Surrogate-model predictions

## monoclinic Sr$_{2}$Ru$_{3}$O$_{10}$(10$\bar{1}$)/cubic BaMoO$_{3}$(100)
ML-predicted r²SCAN+rVV10 results
separation work: 3.02 J m⁻²

## hexagonal Nb$_{3}$Se$_{4}$(10$\bar{1}$0)/hexagonal TiSe(10$\bar{1}$0)
ML-predicted r²SCAN+rVV10 results
separation work: 1.07 J m⁻²

## cubic Cs$_{2}$SnCl$_{6}$(111)/rhombohedral YOF(0001)
ML-predicted r²SCAN+rVV10 results
separation work: 0.31 J m⁻²

## Pm-3m K3OI(110) on F-43m TiCoSb(110)
ML-predicted r²SCAN+rVV10 results
separation work: 0.47 J m⁻²

## cubic LaH$_{2}$(110)/fcc Ag(111)
ML-predicted r²SCAN+rVV10 results
separation work: 1.34 J m⁻²

## fcc Ni(111)/cubic GaP(110)
ML-predicted r²SCAN+rVV10 results
remark: this method failed a lab check: work of separation
separation work: 2.55 J m⁻²

## Fm-3m NbC(100) on Pm-3m ScPd3(100)
ML-predicted r²SCAN+rVV10 results
separation work: 2.47 J m⁻²

## cubic ZrRh$_{3}$(100)/monoclinic Ni$_{3}$Sn$_{4}$(001)
ML-predicted r²SCAN+rVV10 results
separation work: 4.3 J m⁻²

## cubic CsCl(100)/cubic Mg$_{3}$NF$_{3}$(100)
ML-predicted r²SCAN+rVV10 results
separation work: 0.51 J m⁻²

## cubic Ir(110)/orthorhombic CoB(210)
ML-predicted r²SCAN+rVV10 results
separation work: 4.8 J m⁻²

## P63/mmc GaS(0001) on P63mc AlN(0001)B
ML-predicted r²SCAN+rVV10 results
separation work: 0.68 J m⁻²

## tetragonal TiAl(001)/cubic ZrMo$_{2}$(111)
ML-predicted r²SCAN+rVV10 results
separation work: 5.34 J m⁻²

## body-centered tetragonal In(101)/trigonal Ni$_{2}$In$_{3}$(01$\bar{1}$1)
ML-predicted r²SCAN+rVV10 results
separation work: 1.59 J m⁻²

## trigonal Ge$_{2}$Sb$_{2}$Te$_{5}$(0001)/hexagonal GaS(0001)
ML-predicted r²SCAN+rVV10 results
separation work: 0.22 J m⁻²

## P6/mmm TaB2(10-11) on P63/mmc Li3As(0001)
ML-predicted r²SCAN+rVV10 results
remark: this method failed a lab check: work of separation
separation work: 1.18 J m⁻²

## α-MoB(001)/β-ThCl$_{4}$(001)
ML-predicted r²SCAN+rVV10 results
remark: this method failed a lab check: work of separation
separation work: 0.81 J m⁻²

## hexagonal Zn(0001)/hexagonal LaGa$_{2}$(0001)
ML-predicted r²SCAN+rVV10 results
separation work: 1.97 J m⁻²

## film of Cu(001) on Mo$_{5}$Si$_{3}$(101) (W5Si3 structure)
ML-predicted r²SCAN+rVV10 results
remark: this method has passed no lab check, and failed one on pairs that react
ideal work of separation (W$_{sep}$): 3.57 J m⁻²

## P63/mmc Ti(0001) on P-1 Ca2V2O7(001)
ML-predicted r²SCAN+rVV10 results
remark: this method failed a lab check: work of separation
separation work: 3.2 J m⁻²

## B2 TiTc(111)/rock-salt MgO(100)
ML-predicted r²SCAN+rVV10 results
remark: this method failed a lab check: work of separation
separation work: 1.12 J m⁻²

## cubic Mg$_{3}$NF$_{3}$(100)/rock-salt KF(100)
ML-predicted r²SCAN+rVV10 results
separation work: 0.75 J m⁻²

## hexagonal NiSb(10$\bar{1}$0)/monoclinic HfSe$_{3}$(001)
ML-predicted r²SCAN+rVV10 results
remark: this method failed a lab check: work of separation
separation work: 0.35 J m⁻²

## rhombohedral GeSb$_{2}$Te$_{4}$(0001)/zinc-blende ZnTe(110)
ML-predicted r²SCAN+rVV10 results
separation work: 0.2 J m⁻²

## A15 Nb$_{3}$Te(110)/α-V$_{3}$S(110)
ML-predicted r²SCAN+rVV10 results
separation work: 4.14 J m⁻²

## P-62m Pd2Si(11-21) on I4/mcm Ta5Si3(110)
ML-predicted r²SCAN+rVV10 results
separation work: 3.93 J m⁻²

## cubic Cs$_{2}$GeF$_{6}$(111)/hexagonal ZnO(10$\bar{1}$0)
ML-predicted r²SCAN+rVV10 results
separation work: 0.53 J m⁻²

## tetragonal MnAl(001)/WC-type MoP(0001)
ML-predicted r²SCAN+rVV10 results
separation work: 4.75 J m⁻²

## Pbcn Mo2C(010) on P-3m1 MgCl2(0001)
ML-predicted r²SCAN+rVV10 results
remark: this method failed a lab check: work of separation
separation work: 0.45 J m⁻²

## film of TiAl(101) on GaPO$_{4}$(01$\bar{1}$2) (berlinite structure)
ML-predicted r²SCAN+rVV10 results
remark: this method failed a lab check: a work of adhesion's change between two substrates
ideal work of separation (W$_{sep}$): 1.95 J m⁻²

## monoclinic Pt$_{3}$Si(11$\bar{1}$)/cubic Ge(100)
ML-predicted r²SCAN+rVV10 results
remark: this method failed a lab check: work of separation
separation work: 2.54 J m⁻²

## fcc Al(111)/bcc W(100)
ML-predicted r²SCAN+rVV10 results
separation work: 4.8 J m⁻²

## P63/mmc ScTe(10-13) on C2/m CuAl(001)
ML-predicted r²SCAN+rVV10 results
separation work: 2.19 J m⁻²